Surrogate-model predictions

α-quartz SiO2, Fe on Si's site next to interstitial Cu; ML-estimated HSE06; fixed-charge binding energy (q = -2): -0.22 eV
monoclinic HfO2, nearest-neighbor pair of a V_O vacancy and an As atom occupying a Hf site; surrogate HSE06; complex binding energy with E_F at the conduction band's bottom: 1.81 eV
4H-SiC, nearest-neighbor pair of Sn at a C site and S in place of one C atom; ML-estimated HSE06; charge-neutral pair binding energy: 0.06 eV
zinc-blende CdTe, Al on Cd's site next to Mg on Cd's site; ML-predicted HSE06; binding energy of the neutral pair: 0.06 eV
molybdenite (MoS2) (space group P63/mmc), nearest-neighbour pair of one Se atom in place of a host S atom and the Ca_Mo substitutional defect; estimated HSE06; association energy for Ca_Mo(-1) + Se_S(0) → Ca_Mo–Se_S(-1): 0.12 eV
β-Ga2O3 (space group C2/m), W on Ga's site next to interstitial O; surrogate HSE06; binding energy with the Fermi level at the conduction band's bottom: 1.06 eV
zinc-blende GaAs, Na at a Ga site next to substitutional O on the As sublattice; surrogate HSE06; E_B (neutral): 2.74 eV
wurtzite GaN, 1NN complex of Ge occupying one Ga site with the Hf-on-Ga substitution; estimated HSE06; reaction energy gain for Ge_Ga(+1) + Hf_Ga(+1) + 2 e⁻ → Ge_Ga–Hf_Ga(0): -0.43 eV
diamond cubic Si, complex of an extra C atom between lattice sites and the Li_i defect at nearest-neighbour separation; ML-HSE06; charge-neutral pair binding energy: 1.34 eV
monoclinic ZrO2 (space group P21/c), nearest-neighbor pair of a vacant Zr site and a V_O vacancy; ML-estimated HSE06; binding energy in the neutral charge state: 5.96 eV
Hf0.5Zr0.5O2 in hafnia's polar orthorhombic form, with Hf and Zr in alternate (001) planes, Al_Zr-V_O pair; estimated HSE06; energy released by the reaction Al_Zr(-1) + v_O(+2) → Al_Zr–v_O(+1): 1.18 eV
cubic BN, interstitial vanadium complexed with a W-for-B substitution; surrogate HSE06; binding energy (positive if they attract) (W_B(+3) + vanadium_i(+2) → W_B–vanadium_i(+5)): -2.31 eV
litharge-type SnO, K on Sn's site next to interstitial Co; ML-HSE06; charge-conserving binding energy for K_Sn(-1) + Co_i(+1) → K_Sn–Co_i(0): 0.42 eV
alpha-Al2O3, single Zn atom replacing Al paired with substitutional B on the Al site at nearest-neighbour distance; estimated HSE06; pair binding energy at total charge -3: -0.38 eV
bixbyite In2O3, complex of a Cl_i interstitial and a Cl_i interstitial; ML-estimated HSE06; complex binding energy with E_F at mid-gap: -0.03 eV
diamond (C), P_C-H_i pair; surrogate HSE06; binding energy (positive if they attract) (P_C(+1) + H_i(0) → P_C–H_i(+1)): -0.22 eV
wurtzite AlN, I on N's site next to Sc on Al's site; ML-predicted HSE06; binding energy for E_F pinned at the valence band's top: 0.24 eV
zinc-blende SiGe (space group F-43m), W on Si's site next to interstitial vanadium (V, which isn't a vacancy), an ordered alloy; ML-predicted HSE; binding energy (positive if they attract) (between neutral defects): 1.03 eV